ML estimates for possibly hypothetical materials.

| Crystal | Theory | Remark | Valence band step from the substrate to the film [eV] |
|---|---|---|---|
| tetragonal Bi₂O₂Te(112) on tetragonal CuAlS₂(110) | ML-r²SCAN+rVV10 with HSE06 band edges | - | 0.50 |
| trigonal MgI₂(0001) on cubic SrTiO₃(100) | ML-r²SCAN+rVV10 with HSE06 band edges | - | 0.10 |
| Fm-3m PbS(111) on P63/mmc MoTe2(0001) | ML-r²SCAN+rVV10 with HSE06 band edges | - | 0.93 |
| orthorhombic CsCuO(100) on tetragonal Cu₂ZnGeSe₄(001) | ML-r²SCAN+rVV10 with HSE06 band edges | - | -0.13 |
| trigonal MgCl₂(0001) on hexagonal Sc₂O₂S(0001) | ML-r²SCAN+rVV10 with HSE06 band edges | - | -3.29 |
| cubic ThO₂(110) on orthorhombic BaCeO₃(010) | ML-r²SCAN+rVV10 with HSE06 band edges | - | -0.41 |
| F-43m SiGe(110) on Cmc21 SrBi2Ta2O9(100) | ML-r²SCAN+rVV10 with HSE06 band edges | - | 3.03 |
| orthorhombic Zn₂SnO₄(011) [spinel (111)] on hexagonal K₃P(0001) | ML-r²SCAN+rVV10 with HSE06 band edges | - | -2.33 |
| rock-salt NiO(100) on hexagonal MoSe₂(0001), fit 2 | ML-r²SCAN+rVV10 with HSE06 band edges | - | -0.54 |
| hexagonal BN(0001) on rhombohedral MgPdF₆(011̄2) | ML-r²SCAN+rVV10 with HSE06 band edges | - | 3.23 |
| trigonal Te(101̄0) on cubic SrTiO₃(100), fit 3 | ML-r²SCAN+rVV10 with HSE06 band edges | - | 2.21 |
| Fm-3m Xe(100) on Fm-3m ZrO2(110) | ML-r²SCAN+rVV10 with HSE06 band edges | - | -1.82 |
| cubic ZnTe(100) on monoclinic Bi₂In₄S₉(101) | ML-r²SCAN+rVV10 with HSE06 band edges | - | 1.47 |
| P21/m ZrS3(001) on F-43m DyNiSb(110) | ML-r²SCAN+rVV10 with HSE06 band edges | 4f levels left out | -1.41 |
| P3121 GeO2(10-11) on P-43m Cu3TaS4(110) | ML-r²SCAN+rVV10 with HSE06 band edges | - | -3.09 |
| hexagonal WS₂(0001) on cubic BAs(111)B | ML-r²SCAN+rVV10 with HSE06 band edges | - | -0.29 |
| tetragonal Sr₄As₂O(001) on cubic Li₂S(110), fit 3 | ML-r²SCAN+rVV10 with HSE06 band edges | - | 1.88 |
| cubic SrTiO₃(110) on tetragonal CuGaS₂(101), fit 2 | ML-r²SCAN+rVV10 with HSE06 band edges | - | -2.20 |
| tetragonal AlInAs₂(100) [zincblende (110)] on tetragonal ZnGa₂Se₄(001) | ML-r²SCAN+rVV10 with HSE06 band edges | - | 0.71 |
| tetragonal PrOBr(001) on monoclinic HfSe₃(001) | ML-r²SCAN+rVV10 with HSE06 band edges | 4f levels left out | -1.90 |
| orthorhombic LaGaO₃(001) on cubic Ar(111), fit 2 | ML-r²SCAN+rVV10 with HSE06 band edges | - | 3.97 |
| orthorhombic AlGaN₂(010) [wurtzite (10-10)] on monoclinic BiO₂(001) | ML-r²SCAN+rVV10 with HSE06 band edges | - | 0.71 |
| orthorhombic Si₂N₂O(110) on hexagonal InN(112̄0) | ML-r²SCAN+rVV10 with HSE06 band edges | - | -1.07 |
| rhombohedral Cs₂O(101̄4) on tetragonal Ba₂CaWO₆(112) | ML-r²SCAN+rVV10 with HSE06 band edges | - | 2.44 |